Machine-learning estimates, not calculations

1. polar orthorhombic HfO2, Lu on Hf's site next to Sn on Hf's site: ML-HSE06 binding energy (positive if they attract) (Lu_Hf(0) + Sn_Hf(0) → Lu_Hf–Sn_Hf(0)) 0.14 eV
2. zinc-blende InP, Ta on In's site next to a vacancy of P: ML-estimated HSE06 binding energy for E_F pinned at the valence band's top -0.99 eV
3. β-Ga2O3, S-on-O substitution with Lu occupying one Ga site as its nearest neighbour: ML-predicted HSE06 fixed-charge binding energy for Lu_Ga(0) + S_O(+4) + h⁺ → Lu_Ga–S_O(+5) 0.2 eV
4. Hf0.5Zr0.5O2 in hafnia's polar orthorhombic form, with Hf and Zr in alternate (001) planes, Na_Hf-H_i complex: ML-estimated HSE06 binding energy when E_F lies at the conduction band's bottom 0.11 eV
5. diamond (C), O_C-F_i pair: ML-predicted HSE06 binding energy (positive if they attract) (O_C(+2) + F_i(-1) → O_C–F_i(+1)) 5.27 eV
6. InGaZnO4 (space group P2/m), Sc on Zn's site next to Zn on Ga's site, an ordered alloy: surrogate HSE06 binding energy (positive if they attract) (Fermi level at the conduction band's bottom) 0.43 eV
7. silicon, Ge_Si substitutional defect immediately neighbouring the Sc-on-Si substitution: ML-predicted HSE06 binding energy (positive if they attract) (Ge_Si(0) + Sc_Si(-1) → Ge_Si–Sc_Si(-1)) 0.1 eV
8. bixbyite In2O3 (space group Ia-3), W_In-Li_i pair: surrogate HSE06 binding energy (positive if they attract) (W_In(+3) + Li_i(+1) + e⁻ → W_In–Li_i(+3)) -0.66 eV
9. wurtzite GaN, first-neighbour pair formed by the N interstitial and Zr occupying one Ga site: surrogate HSE06 binding energy of the pair in charge state +2 -0.47 eV
10. bulk hexagonal BN, germanium in place of one boron atom next to an Y_B substitution: ML-HSE06 association energy for Ge_B(-1) + Y_B(0) → Ge_B–Y_B(-1) 0.63 eV
11. 4H-SiC (space group P63mc), nearest-neighbor pair of interstitial Cr and interstitial Be: ML-estimated HSE06 binding energy (positive if they attract) (Be_i(0) + Cr_i(+1) → Be_i–Cr_i(+1)) 1.24 eV
12. theta-Al2O3, tin in place of one aluminum atom paired with interstitial cobalt: ML-HSE06 binding energy when E_F lies at the conduction band's bottom 0.64 eV
13. litharge-type SnO, As_Sn-Na_i complex: estimated HSE06 stabilization energy of the pair in As_Sn(-1) + Na_i(+1) → As_Sn–Na_i(0) 0.58 eV
14. germanium, complex of substitutional zinc on the germanium sublattice and a chlorine atom at an interstitial site: estimated HSE06 binding energy with pair and constituents neutral 1.66 eV
15. w-AlN, Zr on Al's site next to interstitial K: estimated HSE06 binding energy of the +1 complex 0.38 eV
16. α-quartz SiO2, substitutional Na on the Si sublattice paired with substitutional Y on the Si sublattice: ML-predicted HSE06 binding energy for all-neutral constituents 2.78 eV
17. wurtzite ZnO (space group P63mc), N on O's site next to interstitial C: estimated HSE06 binding energy with the Fermi level at the conduction band's bottom 0.78 eV
18. MgO (space group Fm-3m), Zn on Mg's site next to Zn on Mg's site: ML-HSE06 charge-neutral pair binding energy 0.1 eV
19. zinc-blende AlAs, substitutional titanium on the aluminum sublattice paired with a Zr_Al substitution: ML-estimated HSE06 binding energy associated with Ti_Al(+1) + Zr_Al(+1) → Ti_Al–Zr_Al(+2) -0.21 eV